A fitted model's guesses (not calculations)

ML-r²SCAN+rVV10 run on RbYO2 (R-3m, #166) finished: max. phononic bandgap width = 20 cm-1
ML-r²SCAN run on ordered Cs1.5K0.5LiPO4 (P1, #1) finished: max. phononic bandgap width = 272 cm-1
ML-r²SCAN+rVV10 run on Na2Se (Cmcm) finished: max. phononic bandgap width = 0 cm-1
ML-r²SCAN run on Sm6Mg4Zr5Zn6Pd9 (P4/mmm) finished: max. phononic bandgap width = 12 cm-1
ML-r²SCAN+U run on NaV9Zn3P12O48 (P4/nbm) finished: max. phononic bandgap width = 183 cm-1
ML-r²SCAN run on AuMnPbS4 (Imma) finished: max. phononic bandgap width = 12 cm-1
ML-r²SCAN+rVV10 run on SiCuSe3 (R-3) finished: max. phononic bandgap width = 128 cm-1
ML-r²SCAN run on CoSiP (P21/c, #14) finished: max. phononic bandgap width = 0 cm-1